These calculated values have been blurred a little, so none is exact

approximate DFT-HSE06 gives N substituting for O complexed with Si substituting for Al in alpha-Al₂O₃ in R3̄c, No. 167 a transition level ε(1+/2+) measured from the VBM of 0.85 eV.